Machine-learning estimates, not calculations

| Formula | System | Method | Result |
|---|---|---|---|
| GaP | defect pair of F in an interstitial position and a vacancy on the Ga sublattice (F(i)–V(Ga)) | ML-HSE06 hybrid DFT | binding energy (positive if they attract) (Fermi level at the conduction band's bottom) -0.8 eV |
| GaN | defect pair of Li in an interstitial position and a Mo dopant on a Ga site (Li(i)–Mo(Ga)) | estimated HSE06 hybrid DFT | binding energy (positive if they attract) (Mo_Ga(+2) + Li_i(+1) → Mo_Ga–Li_i(+3)) -0.83 eV |